# Output of a DFT surrogate for real and hypothetical materials

Cr (space group Im-3m), dilute Mn solute
functional: ML-r²SCAN
solution enthalpy referenced to the pure solute element: 0.26 eV

Ca2ZnSb2 (space group Cmc21)
functional: ML-HSE06
estimated E_g: 0.69 eV

junction between In0.5Al0.25Ga0.25As and CdSe, strained to InAs (110)
functional: ML-HSE06 with spin–orbit coupling
remark: this method failed a lab check
barrier height for holes going from In0.5Al0.25Ga0.25As to CdSe: 0.80 eV

Hf3V3NiO7(10-14) slab (space group R-3m)
functional: ML-r²SCAN
surface energy per unit area: 1.42 J/m^2